{"formula": "AgEu2O6Pa", "sg": "P63/m", "xc": "ML-r²SCAN", "ΔHf (incl. SOC) [eV/atom]": -3.00}
{"formula": "BeTeP", "sg": "R3m", "xc": "ML-rev-vdW-DF2", "D_calc [g/cm^3]": 4.30}